These calculated values have been blurred a little, so none is exact

approximate HSE06 gives La migration by the interstitial mechanism in SiGe (F-43m) (ordered zinc-blende, charge +3) (remark: In r2SCAN, at the highest saddle, a mostly empty level lies below the host's valence edge, so the defect may not quite hold this charge there; At the highest saddle the closed shell isn't the lowest electronic state) an E_mig for 3D diffusion of 1.11 eV. approximate HSE06 gives the (Sr(Hf) + Ti(Hf)) complex in baddeleyite-type hafnium dioxide (remark: the host may rearrange around Sr_Hf–Ti_Hf(0)) an Ec − ε(0/-2) of 3.98 eV. approximate HSE06 gives the (O(P) + V(Ga)) complex in cubic gallium(III) phosphide (remark: v_Ga can rearrange into a lower defect) a binding energy of the complex (O(P)^• + V(Ga)′′ → (O(P)-V(Ga))′, energy cost of separating the pair) of 1.73 eV. approximate HSE06 gives the (Ga(Al) + Ga(Al)) complex in θ-aluminium oxide (C2/m) a binding energy of the complex (neutral defects, energy cost of separating the pair) of 0.26 eV. approximate HSE06 predicts that the (C(B) + O(N)) complex in zincblende boron nitride has an Ec − ε(0/-1) of 0.33 eV. approximate HSE06 gives Ge on Si's site next to O on C's site in 4H-SiC (P63mc) an ε(+1/0) − Ev of 2.53 eV. approximate HSE06 gives the (Ge(Si) + F(i)) complex in alpha-quartz silicon dioxide (P3_221) (remark: Ge_Si–F_i(+1) can rearrange into a lower defect; Ge_Si–F_i can rearrange into a lower defect; F_i(+1) can rearrange into a lower defect; F_i can rearrange into a lower defect) a binding energy of the complex (p-type limit, EF = Ev, energy cost of separating the pair) of -0.01 eV. approximate r2SCAN predicts that diffusion of interstitial Cl in zincblende cadmium(II) telluride (charge state -1) has an E_mig for 3D diffusion of 0.74 eV. approximate HSE06 predicts that the (As(N) + In(Ga)) complex in hexagonal gallium(III) nitride has a binding energy of the complex (neutral defects, energy cost of separating the pair) of -0.41 eV. approximate HSE06 predicts that the point defect V(N) in w-aluminium nitride has an ε(-1/-2) − Ev of 5.28 eV. approximate HSE06 gives the (Ga(Zr) + Ga(Zr)) complex in monoclinic zirconium oxide a binding energy of the complex (n-type limit, EF = Ec, energy cost of separating the pair) of -0.13 eV. approximate HSE06 predicts that the (F(O) + Fe(Ga)) complex in β-gallia (C2/m) has a binding energy of the complex (F(O)^• + Fe(Ga)′ → (F(O)-Fe(Ga))^×, energy cost of separating the pair) of 1.18 eV. approximate r2SCAN gives diffusion of interstitial Pt in zincblende indium(III) phosphide (charge state 0) an E_mig for 3D diffusion of 0.77 eV. approximate HSE06 gives F on O's site next to a vacancy of In in bixbyite In2O3 (Ia-3) (remark: the host may rearrange around F_O–v_In(+1)) a binding energy of the complex (F(O)^• + V(In)^× → (F(O)-V(In))^•, energy cost of separating the pair) of 0.87 eV. approximate HSE06 gives the (Cu(Zn) + H(i)) complex in B4 zinc(II) oxide a binding energy of the complex (n-type limit, EF = Ec, energy cost of separating the pair) of 1.42 eV. approximate HSE06 predicts that Al on Y's site next to F on O's site in cubic Y2O3 (Ia-3) has an ε(0/-1) − Ev of 4.89 eV.